ML estimates for materials that may not exist:

Task: estimate the ML-r²SCAN+rVV10 result for Bi(0001) deposited on Si-terminated RuSi(111) (remark: this method failed a lab check).
Answer: work of separation 1.09 J/m2